Estimates, from a fitted model

ML-estimated band gap [electron-volts]
AgTmSe2: 1.8
BiCo2LaO6: 0.9
Zr0.9Ge0.1Se2: 1.0
MoWLu2Se3O14: 3.4
Sc2Ge2Te2Se3 (No. 166): 0.69
Sn3CaCs2Se8: 2.0
C0.8S0.2N0.96 (No. 225): 4.8
Co2Sn4Ca3O13: 2.7